{"compound": "HfBSiBiON glass (19.3 at.% Hf, 9.1 at.% B, 5.5 at.% Si, 5.5 at.% Bi, 38.8 at.% O and 21.8 at.% N)", "method": "ML-r2SCAN with HSE06's shift", "remark": "a learned potential made the glass; this method failed a lab check", "estimated Tauc gap [eV]": 3.52}
{"compound": "Te-P glass (8 at.% P, balance Te)", "method": "ML-r2SCAN with HSE06's shift", "remark": "a learned potential made the glass; this method failed a lab check", "estimated Tauc gap [eV]": 0.45}
{"compound": "Se-Te-In-Zr glass (40 at.% Te, 13 at.% In and 6 at.% Zr, balance Se)", "method": "ML-r2SCAN with HSE06's shift", "remark": "a learned potential made the glass; this method failed a lab check", "estimated Tauc gap [eV]": 0.83}
{"compound": "aluminum titanium hafnium oxide glass (Ti/(Al+Ti+Hf) = 0.18, Hf/(Al+Ti+Hf) = 0.18)", "method": "ML-r2SCAN with HSE06's shift", "remark": "a learned potential made the glass; this method failed a lab check", "estimated Tauc gap [eV]": 4.38}
{"compound": "amorphous Al45Ta37Y18 oxide", "method": "ML-r2SCAN with HSE06's shift", "remark": "a learned potential made the glass; this method failed a lab check", "estimated Tauc gap [eV]": 5.01}
{"compound": "La-B-O glass (cation ratio La:B = 76:24)", "method": "ML-r2SCAN with HSE06's shift", "remark": "a learned potential made the glass; this method failed a lab check", "estimated Tauc gap [eV]": 5.27}
{"compound": "lanthanum tungsten oxide glass (La0.8W0.2O1.8)", "method": "ML-r2SCAN with HSE06's shift", "remark": "a learned potential made the glass; this method failed a lab check", "estimated Tauc gap [eV]": 4.39}
{"compound": "amorphous Ta56La26Nb14Zn4 oxide", "method": "ML-r2SCAN with HSE06's shift", "remark": "a learned potential made the glass; this method failed a lab check", "estimated Tauc gap [eV]": 4.65}
{"compound": "amorphous Si20In23Te57", "method": "ML-r2SCAN with HSE06's shift", "remark": "a learned potential made the glass; this method failed a lab check", "estimated Tauc gap [eV]": 0.98}
{"compound": "Te-Se-K-Si glass (27 at.% Se, 21 at.% K and 11 at.% Si, balance Te)", "method": "ML-r2SCAN with HSE06's shift", "remark": "a learned potential made the glass; this method failed a lab check", "estimated Tauc gap [eV]": 1.14}
{"compound": "Se-As glass (42 at.% As, balance Se)", "method": "ML-r2SCAN with HSE06's shift", "remark": "a learned potential made the glass; this method failed a lab check", "estimated Tauc gap [eV]": 1.54}
{"compound": "LaYON glass (23.3 at.% La, 18.3 at.% Y, 50.9 at.% O and 7.6 at.% N)", "method": "ML-r2SCAN with HSE06's shift", "remark": "a learned potential made the glass; this method failed a lab check", "estimated Tauc gap [eV]": 3.31}
{"compound": "amorphous Zr59Ti34Ga7 oxide", "method": "ML-r2SCAN with HSE06's shift", "remark": "a learned potential made the glass; this method failed a lab check", "estimated Tauc gap [eV]": 4.34}
{"compound": "niobium hafnium oxide glass (Hf/(Nb+Hf) = 0.29)", "method": "ML-r2SCAN with HSE06's shift", "remark": "a learned potential made the glass; this method failed a lab check", "estimated Tauc gap [eV]": 4.24}
{"compound": "silicon calcium aluminum oxide glass (Ca/(Si+Ca+Al) = 0.21, Al/(Si+Ca+Al) = 0.16)", "method": "ML-r2SCAN with HSE06's shift", "remark": "a learned potential made the glass; this method failed a lab check", "estimated Tauc gap [eV]": 6.74}
{"compound": "amorphous Al64Ti36 oxide", "method": "ML-r2SCAN with HSE06's shift", "remark": "a learned potential made the glass; this method failed a lab check", "estimated Tauc gap [eV]": 4.27}
{"compound": "Ge-Te-Se glass (36 at.% Te and 19 at.% Se, balance Ge)", "method": "ML-r2SCAN with HSE06's shift", "remark": "a learned potential made the glass; this method failed a lab check", "estimated Tauc gap [eV]": 0.51}
{"compound": "amorphous Ta6Te94", "method": "ML-r2SCAN with HSE06's shift", "remark": "a learned potential made the glass; this method failed a lab check", "estimated Tauc gap [eV]": 0.55}
{"compound": "silicon strontium aluminum oxide glass (Sr/(Si+Sr+Al) = 0.23, Al/(Si+Sr+Al) = 0.21)", "method": "ML-r2SCAN with HSE06's shift", "remark": "a learned potential made the glass; this method failed a lab check", "estimated Tauc gap [eV]": 6.42}
{"compound": "HfSiLaON glass (22.4 at.% Hf, 10.1 at.% Si, 2.4 at.% La, 57.9 at.% O and 7.2 at.% N)", "method": "ML-r2SCAN with HSE06's shift", "remark": "a learned potential made the glass; this method failed a lab check", "estimated Tauc gap [eV]": 4.72}
{"compound": "amorphous W17Te48Se35", "method": "ML-r2SCAN with HSE06's shift", "remark": "a learned potential made the glass; this method failed a lab check", "estimated Tauc gap [eV]": 0.99}
{"compound": "amorphous Al55Cu45 oxide", "method": "ML-r2SCAN with HSE06's shift", "remark": "a learned potential made the glass; this method failed a lab check", "estimated Tauc gap [eV]": 3.85}
{"compound": "Ga-Ge-Mg-Se glass (25 at.% Ge, 24 at.% Mg and 10 at.% Se, balance Ga)", "method": "ML-r2SCAN with HSE06's shift", "remark": "a learned potential made the glass; this method failed a lab check", "estimated Tauc gap [eV]": 1.09}
{"compound": "amorphous Zr47Cu34Al19 oxynitride with 35% N", "method": "ML-r2SCAN with HSE06's shift", "remark": "a learned potential made the glass; this method failed a lab check", "estimated Tauc gap [eV]": 3.22}